Machine-learning estimates, not calculations

Pnma HfSi(110) on P-3m1 Sc2C(01-11) was studied in estimated r2SCAN+rVV10, where its ideal work of separation (W_sep) equals 2.46 J/m^2.

Within estimated r2SCAN+rVV10, Fm-3m Ir2P(100) on Pnma CuSbS2(001) (remark: this method failed a lab check: work of separation) is found to have an ideal work of separation (W_sep) of 2.75 J/m^2.

Within estimated r2SCAN+rVV10, Pnma ZrPtGe(001) on P-3m1 La2O2S(0001) (remark: this method failed a lab check: work of separation) is found to have an ideal work of separation (W_sep) of 1.82 J/m^2.

Within estimated r2SCAN+rVV10, Cmcm BaPd(010) on Pnma BaI2(001) (remark: this method failed a lab check: work of separation) is found to have an ideal work of separation (W_sep) of 0.45 J/m^2.

Within estimated r2SCAN+rVV10, Sr (001) on ZrSiO4 (101) (remark: this method failed a lab check: a work of adhesion's change between two substrates) is found to have a separation work of 1.39 J/m^2.

Within estimated r2SCAN+rVV10, tetragonal NdOCl (001) with a cubic LaN (100) overlayer is found to have an ideal work of separation (W_sep) of 0.44 J/m^2.

orthorhombic RuAs2 (010) with a cubic PrCd (111) overlayer was studied in estimated r2SCAN+rVV10 (remark: this method failed a lab check: work of separation), where its ideal work of separation (W_sep) equals 2.75 J/m^2.

Within estimated r2SCAN+rVV10, SiO2 (101) (I-42d) with a tetragonal Ta2Si (112) overlayer (remark: this method failed a lab check: work of separation) is found to have an ideal work of separation (W_sep) of 2.89 J/m^2.

Within estimated r2SCAN+rVV10, orthorhombic SiSe2 (110) with a tetragonal TaNi2 (112) overlayer (remark: this method failed a lab check: work of separation) is found to have an ideal work of separation (W_sep) of 1.04 J/m^2.

orthorhombic ZnSb (100) with a cubic ScSe (100) overlayer was studied in estimated r2SCAN+rVV10 (remark: this method failed a lab check: work of separation), where its ideal work of separation (W_sep) equals 0.78 J/m^2.

Within estimated r2SCAN+rVV10, Pt(001) on MgB-ended MgB2(10−14) (aluminium diboride structure) (remark: this method has passed no lab check, and failed one on pairs that react) is found to have a separation work of 4.19 J/m^2.

Nb (110) on Al-terminated Ti2AlC (0001) was studied in estimated r2SCAN+rVV10 (remark: this method has passed no lab check, and failed one on pairs that react), where its separation work equals 3.88 J/m^2.

cubic ZnTe (111)B with a hexagonal Y5Ge3 (0001) overlayer was studied in estimated r2SCAN+rVV10 (remark: this method failed a lab check: work of separation), where its ideal work of separation (W_sep) equals 1.62 J/m^2.

Fm-3m Ni(111) on Pmmn CuTe(001) was studied in estimated r2SCAN+rVV10, where its ideal work of separation (W_sep) equals 1.39 J/m^2.

P-3m1 CaCd2As2(0001) on P63/mmc BN(0001) was studied in estimated r2SCAN+rVV10, where its ideal work of separation (W_sep) equals 0.35 J/m^2.

Within estimated r2SCAN+rVV10, cubic NaCl (100) with an orthorhombic GeF2 (100) overlayer is found to have an ideal work of separation (W_sep) of 0.21 J/m^2.

Within estimated r2SCAN+rVV10, cubic NbIr3 (110) with a rhombohedral LaCuO3 (11-20) overlayer is found to have an ideal work of separation (W_sep) of 4.22 J/m^2.

cubic HoHg (110) with a tetragonal TiGa3 (112) overlayer was studied in estimated r2SCAN+rVV10, where its ideal work of separation (W_sep) equals 2.32 J/m^2.

Within estimated r2SCAN+rVV10, P-3m1 PdTe2(0001) on I4/mmm Ba2ZrO4(001) (remark: this method failed a lab check: work of separation) is found to have an ideal work of separation (W_sep) of 0.46 J/m^2.

rhombohedral Sb2Te3 (0001) with a cubic Si (111) overlayer was studied in estimated r2SCAN+rVV10, where its ideal work of separation (W_sep) equals 0.97 J/m^2.

cubic SnTe (111) with a rhombohedral MoB2 (10-14) overlayer was studied in estimated r2SCAN+rVV10 (remark: this method failed a lab check: work of separation), where its ideal work of separation (W_sep) equals 1.35 J/m^2.

Within estimated r2SCAN+rVV10, P6/mmm LaCu2(10-11) on P63mc ZnO(10-10) (remark: this method failed a lab check: work of separation) is found to have an ideal work of separation (W_sep) of 2.42 J/m^2.

tetragonal SrHBr (001) with a cubic Ac (100) overlayer was studied in estimated r2SCAN+rVV10 (remark: this method failed a lab check: work of separation), where its ideal work of separation (W_sep) equals 0.35 J/m^2.

cubic GaP (111)A with a hexagonal AlB2 (0001) overlayer was studied in estimated r2SCAN+rVV10 (remark: this method failed a lab check: work of separation), where its ideal work of separation (W_sep) equals 1.63 J/m^2.